Surrogate-model predictions

According to ML-estimated HSE06, interstitial Ni beside Zr substituting for Sr in tetragonal SrTiO3 has a binding energy (positive if they attract) (Zr_Sr(+1) + Ni_i(0) → Zr_Sr–Ni_i(+1)) of 0.35 eV. According to ML-predicted HSE06, C replacing an O atom paired with an extra, interstitial O atom in bixbyite In2O3 has a neutral complex dissociation energy of 3.83 eV. At the surrogate HSE06 level, C on O's site next to Na on Al's site in θ-Al2O3 shows a pair binding energy for a Fermi level at the valence band's top of 5.09 eV. At the ML-HSE06 level, the C_B substitutional defect adjacent to Mg on the B sublattice in bulk hexagonal BN shows a neutral-state association energy of 3.73 eV. According to surrogate HSE06, the C_Si-Mn_i complex in 3C-SiC has a binding energy (positive if they attract) (C_Si(0) + Mn_i(+3) → C_Si–Mn_i(+3)) of 2 eV. At the surrogate HSE06 level, the nearest-neighbour pair of the Na_i defect and substitutional F on the O site in β-Ga2O3 (space group C2/m) shows a neutral binding energy of -0.34 eV. At the surrogate HSE06 level, a complex of the Mn interstitial and interstitial N at nearest-neighbour separation in argutite (GeO2) shows a binding energy (positive if they attract) (Mn_i(+1) + N_i(0) → Mn_i–N_i(+1)) of 2.1 eV. At the ML-estimated HSE06 level, Sb on the Al sublattice directly beside Mn occupying one Al site in w-AlN shows a binding energy with pair and constituents neutral of 2.14 eV. At the ML-HSE06 level, one N atom in place of a host O atom paired with Re occupying one Sn site at nearest-neighbour distance in litharge-type SnO shows a binding energy (positive if they attract) (N_O(-1) + Re_Sn(+3) → N_O–Re_Sn(+2)) of 1.16 eV. According to estimated HSE06, a single Na atom replacing Mg next to C occupying one Mg site in rock-salt MgO has a Fermi-level-dependent binding energy at mid-gap of 1.29 eV. According to surrogate HSE06, interstitial Fe next to interstitial K in B4 ZnO has a reaction energy gain for Fe_i(+2) + K_i(+1) → Fe_i–K_i(+3) of -0.77 eV. According to ML-predicted HSE06, the nearest-neighbour pair of Sn at a site normally held by In and Si at a site normally held by In in crystalline InGaZnO4, with Ga and Zn ordered in rows has a binding energy of the neutral pair of -0.28 eV. According to estimated HSE06, the N_Ga-Sc_Ga complex in wurtzite GaN (space group P63mc) has an energy lowering upon pairing, N_Ga(+1) + Sc_Ga(0) → N_Ga–Sc_Ga(+1) of 0.46 eV. At the surrogate HSE06 level, the 1NN complex of a single Fe interstitial with Ga substituting for As in zinc-blende GaAs shows a binding energy (positive if they attract) (between neutral defects) of 1.33 eV. At the ML-predicted HSE06 level, substitutional F on the Si site and one Te atom in place of a host Si atom side by side in diamond cubic Si shows a binding energy (positive if they attract) (between neutral defects) of 2.67 eV. At the ML-HSE06 level, Mn on Hf's site next to a vacancy of Hf in o-HfO2 (space group Pca21) shows a binding energy (positive if they attract) (Mn_Hf(0) + v_Hf(-2) → Mn_Hf–v_Hf(-2)) of 0.59 eV.